Estimates for ideal, clean interfaces

compound  functional  remark  result
Pnma Cr3C2(101) on R-3m SnSb2Te4(0001)  ML-predicted r2SCAN+rVV10  this method failed a lab check: work of separation  work of separation per unit area 1.7 J/m^2
Ni2In3(01-11) on a Ba5Sb4(100) substrate  ML-predicted r2SCAN+rVV10  this method failed a lab check: work of separation  work of separation per unit area 1.3 J/m^2
Na(100) on a Ba3SnO(100) substrate  ML-predicted r2SCAN+rVV10  -  work of separation per unit area 0.7 J/m^2
ThTe(110) on a Tc(10-11) substrate  ML-predicted r2SCAN+rVV10  -  work of separation per unit area 3.2 J/m^2
BaMg2Bi2(0001) on a CdUO4(010) substrate  ML-predicted r2SCAN+rVV10  -  work of separation per unit area 0.9 J/m^2
PbF2(110) on an AgCoO2(10-10) substrate  ML-predicted r2SCAN+rVV10  -  work of separation per unit area 0.5 J/m^2
Al3Sc(111)/CuAl2-structured Ta2Si(101)  ML-predicted r2SCAN+rVV10  this method has passed no lab check, and failed one on pairs that react  interface separation energy 3.2 J/m^2
Ga(010) on Mo-ended MoB2(0001) (rhombohedral MoB2 structure)  ML-predicted r2SCAN+rVV10  this method has passed no lab check, and failed one on pairs that react  interface separation energy 3.8 J/m^2
Ce(111)/fluorite-structured CdF2(111)  ML-predicted r2SCAN+rVV10  this method failed a lab check: a work of adhesion's change between two substrates  interface separation energy 2.8 J/m^2
P4/nmm TaMoN(001) on Fm-3m Co2MnSi(111)  ML-predicted r2SCAN+rVV10  -  work of separation per unit area 2.7 J/m^2
Nb2AlC(10-10) on a SnO2(100) substrate  ML-predicted r2SCAN+rVV10  this method failed a lab check: work of separation  work of separation per unit area 2.2 J/m^2
CoSi2(110) on a FeNi(101) substrate  ML-predicted r2SCAN+rVV10  -  work of separation per unit area 4.1 J/m^2